Compound  Symmetry  System  Theory  Remark  Result
Y4GaSn  C2/c, #15  -  ML-r²SCAN  -  estimated Eg 0.00 eV
Eu2Re6S11  R-3c  Eu and S on each other's sites, charge: 0  ML-r2SCAN+rVV10  -  energy cost of swapping two nearby atoms 5.75 eV
Ca12As4PBr6N  P-1  -  ML-r2SCAN+rVV10  -  electron effective mass m* 0.59 m_0
AlGeO2(AsO4)  P1  -  ML-r²SCAN  -  valence-band hole effective mass 9.4 m_0
junction between In0.6875Al0.25Ga0.0625P and In0.1875Al0.6875Ga0.125P grown on MgS0.75Te0.25(001)  -  -  ML-HSE06 with spin–orbit coupling  this method failed a lab check  band offset CBM(In0.1875Al0.6875Ga0.125P) − CBM(In0.6875Al0.25Ga0.0625P) -0.20 eV
KCuHfS3  Cmcm, #63  Hf-site Mn, at the chemical potential limit most favorable to the defect  ML-r2SCAN with HSE06 band edges  further charges may be stable  defect formation energy with EF halfway between the VBM and CBM 0.35 eV
In2OI4  Im-3m  -  ML-r2SCAN+rVV10  -  bulk modulus K 26.1 GPa
Sb26S7Ga7Se60 glass  -  -  an ML model of a learned potential  -  ρ_mass 4.93 g/cm³
amorphous Al38Hf33Mo29 oxynitride with 89% N  -  -  ML-r²SCAN  a learned potential made the glass  dielectric constant κ (static) 20.4
(31-2)-oriented TlCr3S5 surface  C2/m, #12  from the bulk band edges  ML-HSE  -  E_vac − E_VBM 5.79 eV
Ge32Ga14Pb27S27 glass  -  -  ML-r2SCAN+rVV10  a learned potential made the glass  Young's modulus 42.8 GPa
(011)-oriented HfNF surface  P21/c, #14  from the bulk band edges  ML-HSE  -  E_vac − E_VBM 5.72 eV
Mg9Zn3Si3Ni2Pt6Rh  P4mm, #99  -  ML-r²SCAN  -  plasma energy ħω_p 4.95 eV
P4/nmm Ba2OTe(001) on P63/mmc WSe2(0001)  -  -  ML-r2SCAN+rVV10  this method failed a lab check  interface separation energy 0.34 J m⁻²
(101)-oriented VTe2S surface  P21/m, #11  -  ML-rev-vdW-DF2  -  surface energy σ 0.23 J m⁻²
amorphous La55Mg35As10 oxide  -  -  ML-r²SCAN  a learned potential made the glass  formation energy per atom -3.15 eV per atom
titanium aluminide (101) bonded to calcium molybdate (001) (scheelite type)  -  -  ML-r2SCAN+rVV10 with HSE06 band edges  -  n-SBH 0.48 eV
NiAu2ZrO4  C2/m, #12  -  ML-r2SCAN+U  -  valence-band hole effective mass 0.84 m_0
MoTe2  P63/mmc  Sn on Te's site  ML-r2SCAN+rVV10 with HSE06 band edges  further charges may be stable  (0/−1) level relative to the valence band maximum 0.45 eV
67SiO2-29.9SrO-3.1P2O5 glass (mol%)  -  -  ML-r²SCAN  a learned potential made the glass  dielectric constant κ (static) 6.73
CsAs2Se3  Pnma, #62  Se-site N  ML-HSE  further charges may be stable  (0/−1) level relative to the valence band maximum 0.63 eV
Ca3AsBr3  R-3m, #166  Ca vacancy, at the chemical potential limit most favorable to the defect  ML-r2SCAN+rVV10 with HSE06 band edges  further charges may be stable  defect formation energy with EF halfway between the VBM and CBM 1.74 eV
(10-10)-oriented PdSi3C4 surface  P63mc, #186  -  ML-r2SCAN+rVV10  -  surface energy σ 2.43 J m⁻²
junction between β-AlGaO3 and β-Ga2O3 grown on β-Al0.25Ga1.75O3(−201)  -  -  an ML model of a dielectric-dependent hybrid with spin–orbit coupling  this method failed a lab check  band offset CBM(β-Ga2O3) − CBM(β-AlGaO3) -0.85 eV
Pd  Fm-3m, #225  isolated S impurity  ML-r²SCAN  -  enthalpy of solution from the pure element 0.29 eV
bilayer CoO(OH)  -  -  ML-r2SCAN+rVV10  this method failed a lab check  separation work 0.877 J m⁻²
Ru2MnGa  Fm-3m  neutral Ru vacancy, Ru-rich  ML-r²SCAN  -  formation enthalpy 1.64 eV
Pr2Be2GeO7  P-421m  (100) surface, from the bulk band edges  ML-HSE  4f levels left out  E_vac − E_VBM 6.58 eV
amorphous Ge28As19Se53  -  -  ML-r2SCAN with HSE06's shift  a learned potential made the glass; this method failed a lab check  estimated E_Tauc 1.34 eV
Ba3As2  Ia-3, #206  -  ML-r²SCAN  -  electron effective mass m* 0.34 m_0
La2Ni3/diamond (110) interface  -  -  ML-r2SCAN with HSE06 band edges  this method failed a lab check  n-SBH 4.11 eV
amorphous Al44Hf38Si18 oxynitride with 50% N  -  -  ML-r²SCAN  a learned potential made the glass  dielectric constant κ (static) 14.3